MgZn2HgO4 [I-42m, #121]; ML-r2SCAN, quasi-harmonic to first order; α_V/3 at 300 K (r2SCAN): 4.0 ×10⁻⁶ K⁻¹